Within ML-r2SCAN+rVV10, a film of Li(100) [Im-3m] on ZrGeO4(001) [I41/a] (remark: this method failed a lab check) is found to have a work per unit area to separate the interface into two free surfaces of 1.8 J/m².
Within ML-r2SCAN, tetragonal Ti4Zn3Ge4C2 (space group P4/mbm) is found to have a bulk elastic modulus of 130 GPa.
Within ML-r2SCAN+rVV10, triclinic Sb6H8CaN2O8S2 (space group P-1) is found to have a ΔHf of -1.1 eV atom⁻¹.
Within ML-HSE06, monoclinic RbGdBeF6 (space group P21/m) is found to have an estimated energy band gap of 9.5 eV.
Within ML-r2SCAN+rVV10, the Cu–Sb antisite pair in tetragonal BaCuSb2 (space group P4/nmm) (charge: 0) is found to have a formation energy of a pair of neighbouring anti-site defects of 2.1 eV.
trigonal PtRh2Te6 (space group P-31m) was studied in ML-HSE06, where its estimated energy band gap equals 0.0 eV.
Within ML-r2SCAN, Zr2MnSnC (space group Cmcm) is found to have a bulk elastic modulus of 121 GPa.
cubic Zr6Pd7Ge16 (space group Fm-3m) was studied in ML-PBEsol, where its modulus of rigidity equals 48 GPa.
A dilute Ag solute in Bi (space group R-3m) was studied in ML-r2SCAN+rVV10, where its ΔH_sol (elemental solute reference) equals 1.1 eV.
triclinic Ca2MgSi6O15 (space group P-1) was studied in ML-r2SCANh, where its static dielectric constant κ equals 7.
Within ML-r2SCAN+rVV10, orthorhombic CaSn2 (space group Cmcm) is found to have a plasma frequency ωp of 5.4 eV.
a-(SiO2)0.53(ZrO2)0.389(Al2O3)0.081 was studied in ML-r2SCAN+rVV10 (remark: a learned potential made the glass), where its modulus of elasticity in tension equals 88 GPa.